Machine-learning estimates, not calculations

We ran estimated HSE06 on the Sn_Ga-Li_i pair in wurtzite GaN (space group P63mc) and found that its binding energy associated with Sn_Ga(+1) + Li_i(+1) + 2 e⁻ → Sn_Ga–Li_i(0) is -0.13 eV. When one K atom in place of a host Hf atom next to N at an interstitial site in monoclinic HfO2 (space group P21/c) is calculated with ML-HSE06 (remark: shallow levels aren't counted), the ε(+2/0) referenced to the valence band edge is 1.04 eV. When Mo atom at an interstitial site with charge +4 in SiC (space group F-43m) (3C) is calculated with ML-predicted r2SCAN, the kinetic barrier to long-range diffusion is 2.84 eV. When the Ag_Si-In_Si complex in silicon is calculated with estimated HSE06, the energy released by the reaction Ag_Si(0) + In_Si(-1) → Ag_Si–In_Si(-1) is 0.87 eV.